Machine-learning estimates, not calculations

{"compound": "P4/nmm HfSiS(001) on Fd-3m MgCu2(111)", "method": "ML-predicted r2SCAN+rVV10", "ideal work of separation (W_sep) [J/m2]": 1.2}
{"compound": "cubic YIr₂(100) on top of TaN(101̄1) (P6̄m2)", "method": "ML-predicted r2SCAN+rVV10", "ideal work of separation (W_sep) [J/m2]": 4}